A fitted model's guesses for known or invented materials.

With ML-DFT (r2SCAN), we obtain for SrAl12O19 in #186 a hole effective mass of 2.90 m0.
Calculations on C4H6CaN6O8P2 in #2 with ML-r2SCAN+rVV10 yield a hole effective mass of 17.6 m0.
Calculations on SrWON2 in #7 with ML-DFT (r2SCAN) yield a hole effective mass of 1.09 m0.
Calculations on CsBiTeO6 in #149 with ML-DFT (r2SCAN) yield a hole effective mass of 10.4 m0.
With ML-r2SCAN+rVV10, we obtain for NH4BH4 in #28 a hole effective mass of 3.01 m0.
With ML-DFT (r2SCAN), we obtain for CaEu2(BS3)2 in #12 a hole effective mass of 17.9 m0.
With ML-r2SCAN+rVV10, we obtain for Cs8Sc3TeRh3Se9 in #166 a hole effective mass of 4.0 m0.
Calculations on Ba3MgZn2O9 in #194 with ML-DFT (r2SCAN) yield a hole effective mass of 2.85 m0.
Calculations on Cs2ScF5 in #12 with ML-DFT (r2SCAN) yield a hole effective mass of 24.9 m0.
With ML-r2SCAN, averaged at 300 K, over all directions, we obtain for YBiB2O6 in #36 an average hole effective mass of 2.39 m0.
Calculations on Ba2Al2Zn3Cd2Se10 in #166 with ML-r2SCAN+rVV10 yield a hole effective mass of 1.12 m0.
With ML-r2SCAN+rVV10, we obtain for C6H15ClN2Se in #2 a hole effective mass of 10.8 m0.
With ML-r2SCAN+U, we obtain for Mg2Mn(AsO4)2 in #2 a hole effective mass of 18.6 m0.
Calculations on C16H13NTa in #2 with ML-r2SCAN+rVV10 yield a hole effective mass of 10.2 m0.
With ML-r2SCAN+U, we obtain for Co2GaF7 in #15 a hole effective mass of 31.3 m0.
Calculations on C24H18Cl4N2O8 in C2/m with ML-r2SCAN+rVV10 yield a hole effective mass of 7.4 m0.
Calculations on C16H10ClFO in #2 with ML-r2SCAN+rVV10 yield a hole effective mass of 7.7 m0.
With ML-DFT (r2SCAN), we obtain for Rb2AgF3 in R-3 a hole effective mass of 19.2 m0.
With ML-r2SCAN+rVV10, we obtain for AuGeF6 in #2 a hole effective mass of 21.3 m0.
With ML-DFT (r2SCAN), we obtain for Ba3YLuSO5 in P1 a hole effective mass of 1.77 m0.
Calculations on Fr2NaAmCl6 in #225 with ML-r2SCAN+rVV10 yield a hole effective mass of 9.5 m0.
With ML-DFT (r2SCAN), we obtain for Ag2InScSe4 in #216 a hole effective mass of 1.22 m0.
With ML-DFT (r2SCAN), we obtain for Mg3Sc2N4 in P63/mmc a hole effective mass of 0.89 m0.
Calculations on Cs3KAu2I10 in C2 with ML-r2SCAN+rVV10 yield a hole effective mass of 1.47 m0.